{"compound": "BaGeSiO4", "space_group": "P21/m", "system": "(110) surface, from the bulk band edges", "method": "ML-r2SCAN+rVV10", "ionization energy [eV]": 5.92}
{"compound": "N in Cu at 900 K", "method": "ML-r²SCAN", "free energy of segregation to grain boundaries [eV]": -0.56}